Machine-learning estimates, not calculations

Nb₃Sn(111) on top of AuSn(0001) by surrogate r2SCAN+rVV10 => work of separation 3.4 J/m^2
Co₂AlSi₂(0001) on top of Er(101̄0) by surrogate r2SCAN+rVV10 => work of separation 3.6 J/m^2